Estimates, from a fitted model

The accepted ML-estimated forbidden gap of LiZnSiGe₂N₅ is 4.24 electron-volts.

The accepted ML-estimated forbidden gap of BaAl₁.₂Ga₀.₈S₄ [No. 70] is 4.35 electron-volts.

The accepted ML-estimated forbidden gap of Rb2In2FeTeS4 is 1.14 electron-volts.

The accepted ML-estimated forbidden gap of Ag₀.₀₃₂Cu₀.₂₈₈Bi₂Se₃ is 0.96 electron-volts.

The accepted ML-estimated forbidden gap of BiCaO₃ is 2.01 electron-volts.

The accepted ML-estimated forbidden gap of K₁.₄₈Rb₀.₅₂PbO₃ is 2.13 electron-volts.

The accepted ML-estimated forbidden gap of Cu₂Zn₀.₇₉Mg₀.₂₁SnS₄ [No. 82] is 1.67 electron-volts.